Estimated by a model fitted to DFT

* monoclinic ZrO2 (space group P21/c), nearest-neighbor pair of P in place of one O atom and Ca on the Zr site: ML-estimated HSE06 (remark: shallow levels aren't counted) +3/+1 level relative to the VBM 2.62 eV
* beta-Si3N4, O interstitial with a vacancy left by a missing N atom as its nearest neighbour: estimated HSE06 (remark: shallow levels aren't counted) +2/+1 charge-state transition energy above the VBM 0.18 eV